Estimates, from a fitted model

Columns: ML-estimated electronic permittivity; ML-estimated volume per atom V₀ [Å³]
Ca3As2 7.3 28.2
KHf2(AsO4)3 2.86 15.68
SeGa6 15.9 21.5
Ba2Mn0.2Mo0.8O4 4.58 16.16
BeIn2Se4 [Fd-3m] 7.4 23.6
Ba8CaF30Hf3 2.31 15.34
AgFe(SO4)2 3.39 12.48
AgHg2Br5 4.39 30.4
Si0.9Tl0.1 14.9 19.95
Y6TeO12 3.68 13.45
Zn0.94Fe0.06S 5.3 19.74
BaLu2Be2Te6 7.6 29.4
Ba4HfRu3O12 8.0 13.85
La3Zn2Ga3O11 3.89 13.12
SnTeP3O11 3.01 13.65
MnBi0.1Sb1.9Te4 [R-3m] 31.9 30.3
IBr3 [P-1] 5.4 35.2
BaGd2B2O7 3.49 13.03
Mn0.1Sb2Fe0.9O6 4.21 11.44
NaAgSe 6.6 21.8
ScAgS2 7.5 19.86